Approximate values: calculated results with some random noise added.

The approximate r2SCAN+rVV10 with HSE06 band edges prediction for the conduction offset (film less substrate) of Ia-3d Gd3Ga5O12(110) with a F-43m CdSe(110) overlayer (remark: 4f levels left out) is about -1.09 eV.
Going by approximate HSE06, the binding energy (positive if they attract) (between neutral defects) for a N–vacancy defect pair (N_B–V_B) in h-BN (#194) (remark: v_B can rearrange into a lower defect) should be about 3.1 eV.
For the P_Si defect coordinated to 3 Ni and 3 Si at site 4 in plane 1 of Si/a-Ni0.50Si0.50 junction sample 2, we find the approximate r2SCAN (VASP, relaxed) segregation energy from the bulk to be -0.7 eV.
For the conduction offset (film less substrate) for P63/mmc BN(0001) with a P212121 BaSiO3(001) overlayer, the approximate r2SCAN+rVV10 with HSE06 band edges value is 1.06 eV.
Based on approximate r2SCAN (Ansatz, unrelaxed, k points: 4), the shift of the electron barrier for B for Si in plane 2 (site 1, with 4 Si as neighbours) at a contact of amorphous Ti0.50Si0.50 on Si, sample 26 is estimated at about 0.20 eV.
In this work, the lowest energy found relative to the nearest pair (charge +1, 2.95 Å apart) for Ge on C's site next to P on C's site in C (Fd-3m) at the approximate r²SCAN level is about -1.94 eV.
What does approximate HSE06 give for the migration barrier (in all three dimensions) of Ni diffusing interstitially in zinc-blende AlAs (q=0)? 0.4 eV.
Applied to the interface between ReTi and amorphous HfO2 (remark: a learned potential made the glass), approximate r²SCAN gives the unrelaxed work of separation as about 3.74 J/m².
At the approximate r²SCAN level, the migration barrier (in all three dimensions) for Cr diffusing interstitially in fluorite-type CaF2 (q=+3, unpaired electrons: 3) is about 1.7 eV.
With the approximate r²SCAN functional, the upper bound on the migration barrier (in all three dimensions) for vacancy-mediated Sn diffusion on the Ta sublattice in WC-type TaN works out to 4.48 eV.
We report the approximate r2SCAN with HSE06 band edges electron barrier for the interface between RhGe and AlN(000-1) (remark: this method failed its lab check) as 2.69 eV.
The entry for F-43m AlSb(110) with an I4/mmm NbGa3(101) overlayer (remark: this method failed a lab check: work of separation) records the approximate r2SCAN+rVV10 work of separation as about 1.8 J/m².
For a vacancy–O defect pair (V_Si–O_i) in 4H-SiC (#186) (remark: v_Si–O_i(0) can rearrange into a lower defect; v_Si–O_i can rearrange into a lower defect), the transition level below conduction band (0/-1) at the approximate HSE06 level of theory is 0.77 eV.
Modelling an In–S defect pair (In_Hf–S_O) in monoclinic HfO2 (remark: a level of In_Hf–S_O may be missing) with approximate HSE06, one finds that the metastable transition level below conduction band (0/-1) is about 4.02 eV.
The table lists the approximate r²SCAN segregation energy at the deepest site for Mg in Pt at 500 K as -0.46 eV.
Question: For an As–O defect pair (As_Si–O_i) in low quartz (SiO2) (remark: the host may rearrange around As_Si–O_i(-3); As_Si–O_i(-3) may not be converged), what is the transition level above valence band (-1/-3) in approximate HSE06? Answer: 6.8 eV.
